Estimates, from a fitted model

For each compound: ML-estimated electron work function [eV]; ML-estimated formation enthalpy [eV/atom]; ML-estimated Debye temperature [K]; ML-estimated mean atomic volume [Å³]; ML-estimated melting point [K]
BaNa4: 2.54, 0.00, 132, 46.3, 464
hexagonal Ga4SiC4 (P6_3mc, no. 186): 3.97, 0.07, 587, 12.33, 1489
CrAsS4 (C2/m): 4.91, -0.44, 271, 20.3, 947
TaSn3: 4.37, -0.10, 216, 22.9, 1207
IrGe5: 4.67, -0.18, 323, 17.60, 1026
Cs2SeI6: 5.05, -0.77, 103, 42.6, 714
Ga6Se: 4.59, -0.21, 269, 21.5, 628
Cs2SeBr6: 5.08, -1.08, 125, 34.1, 899
Sr0.33Ca0.67MnO3: 5.28, -2.56, 601, 10.68, 1880
CrAsSe4: 4.97, -0.34, 202, 22.9, 913
Si3Te7Ag2: 5.05, -0.19, 154, 29.8, 821
In0.97Ga1.03HgSe4: 5.33, -0.58, 189, 26.6, 1132
MoGa2: 4.56, -0.17, 390, 15.43, 1484
bismuth diselenide: 5.22, -0.26, 150, 27.4, 925
Tm2CdGe2: 3.90, -0.73, 285, 21.5, 1697
Ni4Bi4Se3: 4.43, -0.26, 204, 20.0, 1005
LiSnBr3: 4.77, -1.20, 142, 29.0, 518
Y3AlO6: 4.08, -3.84, 535, 13.15, 2412
Mg3Fe2Ge3O12: 5.06, -2.29, 631, 10.48, 1700
F: 6.54, -0.22, 157, 15.15, 78.0
Au0.25Ni0.75: 4.91, 0.00, 317, 12.41, 1484
Ba0.95La0.05: 2.50, -0.02, 110, 61.3, 951
EuTmAgS3: 4.12, -1.86, 241, 22.6, 1539
orthorhombic Y3LuO6 (Pnnm, no. 58): 3.72, -3.93, 447, 14.76, 2589